Task: estimate the ML-r2SCAN result for Na₂(H₂SeO₃)(SeO₄)·H₂O in Cmc2₁.
Answer: static k value 5.67

Q: What does ML-r2SCAN give for NbNi in Fm3̄m?
A: The resistivity ρ at 300 K is 34.0 μΩ-cm.

Q: What does ML-r2SCAN+rVV10 give for K3In in P63/mmc (remark: without LO-TO splitting)?
A: The highest optical phonon frequency at Γ is 135 cm⁻¹.

Task: estimate the ML-r2SCAN with HSE06's shift result for amorphous Ge61S39 (remark: a learned potential made the glass; this method failed a lab check).
Answer: predicted Tauc band gap 0.59 eV